Estimates for ideal, clean interfaces

{"formula": "film of LaSn3 (100) (Pm-3m) on Tl2O (0001) (R-3m)", "xc": "surrogate r²SCAN+rVV10", "remark": "this method failed a lab check: work of separation", "interface separation energy [J m-2]": 0.8}
{"formula": "TiAl (101) deposited on ZrN (110)", "xc": "surrogate r²SCAN+rVV10", "remark": "this method has passed no lab check, and failed one on pairs that react", "work of interfacial separation per unit area [J m-2]": 3.27}
{"formula": "Au (001) deposited on KMgF3 (110)", "xc": "surrogate r²SCAN+rVV10", "remark": "this method failed a lab check: a work of adhesion's change between two substrates", "work of interfacial separation per unit area [J m-2]": 0.45}
{"formula": "film of HfH2 (112) (I4/mmm) on YMg (110) (Pm-3m)", "xc": "surrogate r²SCAN+rVV10", "interface separation energy [J m-2]": 2.23}
{"formula": "film of Au (100) (Fm-3m) on SrMnO3 (100) (Pm-3m)", "xc": "surrogate r²SCAN+rVV10", "remark": "this method failed a lab check: work of separation", "interface separation energy [J m-2]": 1.38}
{"formula": "film of ZrTe (11-20) (P-6m2) on YCo5 (10-10) (P6/mmm)", "xc": "surrogate r²SCAN+rVV10", "interface separation energy [J m-2]": 2.98}
{"formula": "film of ZrC (100) (Fm-3m) on Zr5Te4 (110) (I4/m)", "xc": "surrogate r²SCAN+rVV10", "interface separation energy [J m-2]": 1.18}
{"formula": "film of Cr2AlC (0001) (P6_3/mmc) on Mg2PN3 (100) (Cmc2_1)", "xc": "surrogate r²SCAN+rVV10", "remark": "this method failed a lab check: work of separation", "interface separation energy [J m-2]": 1.65}
{"formula": "film of LuMg (110) (Pm-3m) on Ir (111) (Fm-3m)", "xc": "surrogate r²SCAN+rVV10", "interface separation energy [J m-2]": 4.61}
{"formula": "F-43m ErNiSb(110) on P63/mmc AgAlO2(10-10)", "xc": "surrogate r²SCAN+rVV10", "interface separation energy [J m-2]": 1.56}
{"formula": "Sn (100) deposited on B-terminated NbB2 (0001)", "xc": "surrogate r²SCAN+rVV10", "remark": "this method has passed no lab check, and failed one on pairs that react", "work of interfacial separation per unit area [J m-2]": 1.63}
{"formula": "film of SrNbO3 (100) (Pnma) on NbN (10-11) (P-6m2)", "xc": "surrogate r²SCAN+rVV10", "interface separation energy [J m-2]": 3.01}
{"formula": "film of LaPd3 (100) (Pm-3m) on GaSb (100) (F-43m)", "xc": "surrogate r²SCAN+rVV10", "remark": "this method failed a lab check: work of separation", "interface separation energy [J m-2]": 2.88}
{"formula": "film of AgCu2PS4 (010) (Pmn2_1) on BaSe3 (100) (P-42_1m)", "xc": "surrogate r²SCAN+rVV10", "interface separation energy [J m-2]": 0.44}
{"formula": "film of LaSb5O12 (10-14) (R-3m) on RbLaO2 (0001) (R-3m)", "xc": "surrogate r²SCAN+rVV10", "interface separation energy [J m-2]": 0.61}
{"formula": "Pm-3m LaPd3(111) on Pmmn Ag3Sn(100)", "xc": "surrogate r²SCAN+rVV10", "interface separation energy [J m-2]": 2.33}